# Surrogate-model predictions for possibly hypothetical materials (not simulated directly)

[ML-r²SCAN+rVV10 with HSE06 band edges] tetragonal KCdSb in P4/nmm, hydrogen interstitial (Hᵢ) (remark: further charges may be stable): ε(+/0) − Ev = 0.30 eV
[ML-r²SCAN+U] hexagonal Mo₄Mn₃Pb₃O₁₅ in P6₃/m: formation energy per atom = -1.91 eV/atom
[ML-r²SCAN with HSE06 band edges] Mg8Hg3GeS12 in P1, Mg on S's site, in the growth that favours it most (remark: further charges may be stable): midgap formation energy = 3.33 eV
[ML-r²SCAN+rVV10] cubic MgAc₂O₄ in Fd-3m: formation energy per atom = -3.21 eV/atom
[ML-r²SCAN] tetragonal C₁₆H₆CuN₈ in P4/mmm, calculated at 300 K: isotopically pure κph = 1.71 W m-1 K-1
[ML-r²SCAN] phosphorus in ruthenium at 850 K: Gibbs energy of GB segregation = -1.39 eV
[ML-r²SCAN with HSE06's shift] glassy Lu–B–O–N (46.2 at.% Lu, 1.4 at.% B, 14.1 at.% O and 38.2 at.% N) (remark: a learned potential made the glass; this method failed a lab check): predicted E_Tauc = 2.81 eV
[ML-r²SCAN] hexagonal Ca₂Pd₃O₈ in P-62m, calculated at 300 K: isotopically pure κph = 18.2 W m-1 K-1
[ML-r²SCAN on a learned potential's paths] NiTiO3 in R-3, O migration by the vacancy mechanism, charge: -2, path: the easiest: migration energy barrier = 0.96 eV
[ML-r²SCAN] orthorhombic Sc₇HfV₇O₂₈(CO₄) in Fmm2, (100) facet: γ_surf = 0.71 J m⁻²
[ML-HSE06] monoclinic RbNaCdCl₄(101) surface in C2, from the bulk band edges: IP = 7.74 eV
[ML-r²SCAN] tetragonal Ba₄MgO₅(310) surface in I4/m, from the bulk band edges: IP = 3.09 eV
[ML-r²SCAN+rVV10 with HSE06 band edges] monoclinic SrTiO₄ in Cc, nitrogen substituting for oxygen (N_O) (remark: further charges may be stable): acceptor ionization energy (0/-) = 2.40 eV
[ML-r²SCAN+rVV10] glassy LaAsS (atomic ratio La:As:S = 27:18:55) (remark: a learned potential made the glass): material density = 4.80 g/cm3
[ML-r²SCAN] Y8P3OSe4 in R-3m: predicted band gap = 0.00 eV
[ML-r²SCAN+U] trigonal Na₂SrCoV₂O₈ in P-3: hole mass = 5.3 m_e
[ML-r²SCAN] tetragonal RhCu₂Be₃ in P4/mmm: Drude plasma energy ħΩ_p = 6.43 eV
[ML-r²SCAN] trigonal Co₂NiSb₆ in P-31m: modulus of rigidity (G) = 60 GPa
[ML-r²SCAN+rVV10 with HSE06 band edges] Tl (10-10)–1L PbI₂ interface (remark: this method failed a lab check): Schottky barrier height for electrons = -0.39 eV
[ML-r²SCAN] Sr4Bi2Te in I-42d, (213) surface: IP = 3.64 eV
[ML-r²SCAN with hybrid band edges] GaN with a B₀.₅Zr₀.₅O₁.₀₇N₀.₄₆ overlayer (remark: a learned potential made the glass; this method failed a lab check): conduction band lineup (insulator measured from the semiconductor) = 1.65 eV
[ML-r²SCAN] body-centered cubic Ta, dilute Ag dopant: ΔH_sol (elemental solute reference) = 1.00 eV
[ML-HSE06] monoclinic Ba₄Cu₂O₇ in P2₁/c, yttrium substituting for barium (Y_Ba) (remark: further charges may be stable): ε(+/0) − Ev = 1.55 eV
[ML-r²SCAN+rVV10] MgRu2Te5 in I4/mcm: formation energy per atom = -0.30 eV/atom